Calculated results with some random noise added

Task: estimate the approximate HSE06 result for Ca occupying one Al site as a nearest neighbour of the Al monovacancy in α-Al2O3 (remark: Ca_Al–v_Al can rearrange into a lower defect).
Answer: position of the -2/-3 level above the VBM 2.19 eV

Q: What does approximate HSE06 give for the B_Si-C_O pair in α-quartz SiO2 (remark: B_Si–C_O(-3) has rearranged away from the named sites; B_Si–C_O(-3) may not be converged)?
A: The transition level above valence band (-2/-3) is 6.55 eV.

Q: What does approximate HSE06 give for the N_O-H_i complex in rutile GeO2?
A: The E(+1/0) − E_VBM is -0.39 eV.

Q: What does approximate HSE06 give for a nearest-neighbor pair of Cl at a C site and C in place of one Si atom in 4H-SiC (remark: C_Si–Cl_C can rearrange into a lower defect)?
A: The thermodynamic +3/+2 level above the valence band is 1.02 eV.